Q: What does ML-r²SCAN+rVV10 give for I4/mmm Ba2HfS4(101) on Fm-3m Li2O(111) (remark: this method failed a lab check)?
A: The separation work is 0.53 J/m^2.

Q: What does ML-r²SCAN+rVV10 give for Im-3m Fe(110) on C2/m As2Te3(001) (remark: this method failed a lab check)?
A: The separation work is 2.29 J/m^2.

Q: What does ML-r²SCAN+rVV10 give for a film of FeNi (101) (P4/mmm) on La$_2$O$_2$Te (101) (I4/mmm) (remark: this method failed a lab check)?
A: The separation work is 1.05 J/m^2.

Task: estimate the ML-r²SCAN+rVV10 result for a film of NbSe$_3$ (10-2) (P2$_1$/m) on ZrO$_2$ (100) (P4$_2$/nmc), lattice match 2 (remark: this method failed a lab check).
Answer: separation work 0.47 J/m^2

Task: estimate the ML-r²SCAN+rVV10 result for a film of TaSi$_2$ (10-10) (P6$_4$22) on SiC (110) (F-43m) (remark: this method failed a lab check).
Answer: separation work 3.26 J/m^2

Q: What does ML-r²SCAN+rVV10 give for a film of NiB (010) (Cmcm) on Ti$_4$O$_5$ (001) (I4/m) (remark: this method failed a lab check)?
A: The separation work is 2.23 J/m^2.

Q: What does ML-r²SCAN+rVV10 give for a film of Pt$_2$Si (100) (I4/mmm) on Y$_2$Ge$_2$O$_7$ (001) (P4$_3$2$_1$2) (remark: this method failed a lab check)?
A: The separation work is 0.96 J/m^2.

Q: What does ML-r²SCAN+rVV10 give for P-421m AgYTe2(001) on 4H SiC(0001)A (remark: this method failed a lab check)?
A: The separation work is 2.06 J/m^2.

Task: estimate the ML-r²SCAN+rVV10 result for P6/mmm TiB2(10-11) on I4/mcm Pt3Ge(112) (remark: this method failed a lab check).
Answer: separation work 3.79 J/m^2

Q: What does ML-r²SCAN+rVV10 give for a film of Pd$_7$Se$_2$ (001) (P2$_1$/c) on Ni (100) (Fm-3m) (remark: this method failed a lab check)?
A: The separation work is 3.42 J/m^2.

Q: What does ML-r²SCAN+rVV10 give for a film of Pt$_2$Si (112) (I4/mmm) on Ge (100) (Fd-3m) (remark: this method failed a lab check)?
A: The separation work is 2.25 J/m^2.

Task: estimate the ML-r²SCAN+rVV10 result for a film of Pd$_3$P$_2$S$_8$ (0001) (P-3m1) on AgScSe$_2$ (0001) (P-3m1) (remark: this method failed a lab check).
Answer: separation work 0.42 J/m^2

Q: What does ML-r²SCAN+rVV10 give for a film of Ca$_2$ZnN$_2$ (001) (I4/mmm) on BaTe$_2$ (112) (I4/mcm) (remark: this method failed a lab check)?
A: The separation work is 0.72 J/m^2.

Task: estimate the ML-r²SCAN+rVV10 result for P-62m TaN(11-20) on Cmcm Ta3N5(001) (remark: this method failed a lab check).
Answer: separation work 1.49 J/m^2

Task: estimate the ML-r²SCAN+rVV10 result for a film of Pd (111) (Fm-3m) on LaVO$_4$ (001) (P2$_1$/c) (remark: this method failed a lab check).
Answer: separation work 0.98 J/m^2

Task: estimate the ML-r²SCAN+rVV10 result for a film of TaS$_2$ (0001) (P6$_3$/mmc) on TmOI (001) (P4/nmm) (remark: this method failed a lab check).
Answer: separation work 0.25 J/m^2

Q: What does ML-r²SCAN+rVV10 give for a film of HfSe$_3$ (001) (P2$_1$/m) on Zn$_2$SnO$_4$ (100) (Imma) [spinel (110)] (remark: this method failed a lab check)?
A: The separation work is 0.45 J/m^2.

Task: estimate the ML-r²SCAN+rVV10 result for a film of Na (100) (Im-3m) on Ta$_2$O$_5$ (100) (C2/c) (remark: this method failed a lab check).
Answer: separation work 0.88 J/m^2

Q: What does ML-r²SCAN+rVV10 give for a film of Li$_2$CeN$_2$ (0001) (P-3m1) on ZrO$_2$ (110) (Fm-3m) (remark: this method failed a lab check)?
A: The separation work is 1.78 J/m^2.

Task: estimate the ML-r²SCAN+rVV10 result for a film of ZnO (10-10) (P6$_3$mc) on MoSi$_2$ (001) (I4/mmm) (remark: this method failed a lab check).
Answer: separation work 2.24 J/m^2

Task: estimate the ML-r²SCAN+rVV10 result for Fm-3m VH2(110) on R-3m Sb(0001) (remark: this method failed a lab check).
Answer: separation work 1.13 J/m^2

Q: What does ML-r²SCAN+rVV10 give for P-62m TaN(10-11) on R-3m MgCN2(01-12) (remark: this method failed a lab check)?
A: The separation work is 1.12 J/m^2.

Task: estimate the ML-r²SCAN+rVV10 result for I41md TaP(001) on F-43m AlSb(111)B, fit 3 (remark: this method failed a lab check).
Answer: separation work 3.17 J/m^2

Task: estimate the ML-r²SCAN+rVV10 result for a film of CuAu$_3$ (111) (Pm-3m) on W (100) (Pm-3n) (remark: this method failed a lab check).
Answer: separation work 3.90 J/m^2